# Predictions of a model fitted to DFT (not calculations)

crystal & theory & remark & formation energy [eV/atom] \\
\hline
a-Ta–Ge–As (20 at.% Ta, 51 at.% Ge and 29 at.% As) & ML-r2SCAN+rVV10 & a learned potential made the glass & 0.00 \\
a-P–C (34 at.% P and 66 at.% C, 2.661 g/cc) & ML-r2SCAN+rVV10 & a learned potential made the glass & 0.43 \\
a-Si-Al-O-N (cation ratio Si:Al = 74:26, N/(N+O) = 0.64) & ML-r2SCAN+rVV10 & a learned potential made the glass & -1.74 \\
a-Sb–Se–S (18 at.% Sb, 57 at.% Se and 25 at.% S) & ML-r2SCAN+rVV10 & a learned potential made the glass & 0.00 \\